Task: estimate the ML-HSE06 result for trigonal BeAg4AlSi (P-3m1, trigonal).
Answer: predicted band gap 0.00 eV

Q: What does ML-r2SCAN give for monoclinic Cu2HgSbTe2Se2(10-1) surface (C2, monoclinic)?
A: The surface formation energy is 0.24 J m-2.

Task: estimate the ML-HSE06 result for triclinic Na2Ni(SeO4)2 (P-1, triclinic).
Answer: high-frequency dielectric constant 2.70

Q: What does ML-r2SCAN give for the interface between ScAg and InAlP2(110)?
A: The specific interfacial energy is -1.02 J m-2.

Task: estimate the ML-r2SCAN with HSE06's shift result for amorphous 52.3HfO2·41WO3·2.6La2O3·4.1SiO2 (remark: a learned potential made the glass; this method failed a lab check).
Answer: predicted optical gap E_opt from Tauc extrapolation 4.24 eV

Task: estimate the ML-r2SCAN+rVV10 result for NiTe2/monolayer BiOCl.
Answer: unrelaxed work of adhesion 0.23 J m-2

Task: estimate the ML-r2SCAN result for triclinic Mg3Si2GeN6 (P1, triclinic) (remark: without LO-TO splitting).
Answer: maximum zone-center phonon frequency (no LO-TO splitting) 912 cm^-1

Task: estimate the ML-r2SCAN result for the interface between HfSi2 and Ga2AsP(110).
Answer: specific interfacial energy 0.70 J m-2

Q: What does ML-r2SCAN with HSE06 band edges give for Li on the Be site (LiBe) in B3 BeTe (in the growth that favours it most) (remark: further charges may be stable)?
A: The formation energy with the Fermi level at midgap is 0.05 eV.

Task: estimate the ML-r2SCAN result for tetragonal Re2Si(301) surface (I4/mmm, tetragonal).
Answer: work function φ 4.88 eV

Q: What does ML-r2SCAN give for rhombohedral CsSrF3 (R3c, rhombohedral)?
A: The high-frequency dielectric constant is 2.14.

Q: What does ML-r2SCAN give for tetragonal Sc2FeIr9(103) surface (P4/mmm, tetragonal)?
A: The work function φ is 4.56 eV.